Estimates, from a fitted model

Each compound, then its ML-estimated Young modulus [gigapascals]
Fe5B2.63P0.37 = 294
MnGe2 = 151
Ti0.8W0.2C = 502
SrZnSi = 92
FePW = 377
KSm2Tl3Te5 (Cmcm, #63) = 37.3
TlZr2Si = 145
FePd4 = 170
LaGe3 = 97
HTi3SO = 222
BaTa2Al4O12 = 184
VGa = 195
In6Bi4O15 = 131
Ti0.2Nb0.8C = 499
H10InC2P = 13.6
LiGaSn = 71
Ag2Se0.96S0.04 = 34.2
Sc3GaGe2 (P63/mmc, #194) = 143
Ti0.32W0.68C = 520
Ti0.22V0.78C = 471
Sr2LiNd4Al5O16 = 237
Hf0.69Zr0.31B2 = 536
Er2HgS4 = 65
Dy2AgSbO6 = 151